Estimated by a model fitted to DFT

Calculations on δ-ZnCl₂(110) grown on tetragonal CsAgO(100) with ML-r²SCAN+rVV10 yield a work of separation of 0.88 J/m2.